Estimates from a network trained on simulations for materials that may not exist (not first-principles results)

With ML-r2SCAN, we obtain for the (001) face of CuTi2O10As2 in P21/c a surface energy of 0.82 J/m².
Calculations on an AuAl2(111) contact to single-layer SnS with ML-r2SCAN+rVV10 yield a unrelaxed work of separation of 1.16 J/m².
With ML-r2SCAN+rVV10, we obtain for CuAlTe2 in P-4m2 (remark: without LO-TO splitting) a highest zone-center phonon of 342 cm⁻¹.
Calculations on CrCo5Re6Os2 in R-3m with ML-r2SCAN+rVV10 yield a bulk modulus of 321 GPa.
With ML-r2SCAN+U, we obtain for the (110) face of V2PdO6 in C2/c (from the bulk band edges) an ionization energy of 6.93 eV.
Calculations on InBiS3 in Pnma with ML-GW (G0W0@r2SCAN) yield an estimated band gap of 2.31 eV.
Calculations on Fm-3m Co2FeGa(110) on I4/mmm K2MgH4(001) with ML-r2SCAN+rVV10 with HSE06 band edges (remark: this method failed a lab check) yield an electron barrier of 2.34 eV.
Calculations on Rb2HgCd2Te4 in P-6 with ML-HSE06 yield an estimated band gap of 1.64 eV.